a-Zr0.79Ni0.16Si0.05 by ML-DFT (r2SCAN) (remark: a learned potential made the glass) → formation energy -0.14 eV/atom
ScSnTaO6(110) (P42nm) by ML-DFT (r2SCAN) → ionization potential 7.61 eV
InBe4SbO7 (P63mc) by ML-hybrid DFT (HSE06) → electronic permittivity 4.16
Ga4Sn3O12 (P-1) by ML-r2SCAN+rVV10 → energy of formation -1.99 eV per atom
Ta (P63/mmc), germanium dissolved at low concentration by ML-DFT (r2SCAN) → heat of solution from its element -0.77 eV
Fe2UO6(0001) (P-31m) by ML-r2SCAN+U → ionization potential 7.62 eV
AgErCl4 (P2/c) by ML-r2SCAN and r2SCAN+rVV10 → static permittivity 7.0
Cu3TaTe4 (P-43m), Dy on Cu's site, in the growth that favours it most by ML-r2SCAN+rVV10 with HSE06 band edges (remark: further charges may be stable) → formation energy with Fermi level in mid gap 2.74 eV
TbZrSb(100) (I4/mmm) by ML-RPBE → adsorption energy of N by RPBE -2.47 eV
Pm-3m SrMg(110) on P-4m2 InGaAs2(100) [zincblende (110)] by ML-r2SCAN+rVV10 (remark: this method failed a lab check) → work of separation 1.64 J/m²
amorphous N51Si25Hf20Zr4 oxynitride with 44% N by ML-r2SCAN with HSE06's shift (remark: a learned potential made the glass; this method failed a lab check) → estimated Tauc gap 3.54 eV
Sc8Cr4Co2Ir4O27 (I-4), evaluated at temperature T = 300 K by ML-r2SCAN+U → isotopically pure lattice thermal conductivity 3.7 W/(m K)
Bi2Se3O10(100) (C2/c)/ScSe(100) (Fm-3m) interface by ML-r2SCAN+rVV10 (remark: this method failed a lab check) → work of separation 1.82 J/m²
Y3Ge5(010) (Fdd2) on AgLaOS(001) (P4/nmm) by ML-r2SCAN+rVV10 with HSE06 band edges (remark: this method failed a lab check) → electron barrier 0.94 eV
amorphous Si66H13Fe8O13 at 2.217 g/cm³ by ML-r2SCAN+rVV10 (remark: a learned potential made the glass) → Young's modulus 98 GPa
Ca2AlAu6 (P-3m1) by ML-DFT (r2SCAN) → plasma frequency 5.20 eV